Surrogate-model predictions

With ML-estimated HSE06, we obtain for substitutional K on the Hf site as a nearest neighbour of one Al atom in place of a host Hf atom in m-HfO2 a binding energy (attraction positive) for Al_Hf(-1) + K_Hf(+1) → Al_Hf–K_Hf(0) of 2.17 eV.

Calculations on substitutional Ti on the C sublattice diffusing with a C vacancy [-2] in 3C-SiC with ML-r2SCAN yield a migration barrier of 4.62 eV.

With estimated HSE06, we obtain for the P_Si-Si_i pair in Si-I a charge-conserving binding energy for P_Si(+1) + Si_i(+2) → P_Si–Si_i(+3) of -0.72 eV.